Formula; Space group; Functional; Result
La8AlIn3Ga3Sn; P4/mmm; ML-r2SCAN; plasma frequency 3.08 eV
MoInSn; Cmcm; ML-r2SCAN, from the Fermi surface; mean plasma frequency 3.08 eV
TaMo2Te6; C2/m, no. 12; ML-r2SCAN+rVV10; plasma frequency 1.55 eV
GdSc3Al2In2Pt8; P-1; ML-r2SCAN; plasma frequency 3.38 eV
Co3Pd2Ga8; Cmmm, no. 65; ML-r2SCAN; plasma frequency 4.40 eV
ZnGe2P2; P-3m1, no. 164; ML-r2SCAN+rVV10; plasma frequency 2.56 eV
Sc2WRu5Si2; P4/mbm, no. 127; ML-r2SCAN; plasma frequency 2.14 eV
BaY2RuGa; P2/m, no. 10; ML-r2SCAN; plasma frequency 2.52 eV
Ca8Rh2Hf; P-1; ML-r2SCAN; plasma frequency 1.99 eV
Eu2Rh5B4; Fmmm, no. 69; ML-r2SCAN; plasma frequency 2.53 eV
Sc2Cu2P3; C2/m, no. 12; ML-r2SCAN; plasma frequency 1.08 eV
HfAl2Ge; P4/mmm, no. 123; ML-r2SCAN; plasma frequency 7.00 eV
La8Ag2Pd2Pt7; C2; ML-r2SCAN; plasma frequency 2.61 eV
Mg2Zn3Rh4; C2/m; ML-r2SCAN; plasma frequency 4.37 eV
Sc3Al3Pd4O2; R3m, no. 160; ML-r2SCAN; plasma frequency 3.40 eV
Ag3Zn2Co2; C2/m, no. 12; ML-r2SCAN; plasma frequency 5.36 eV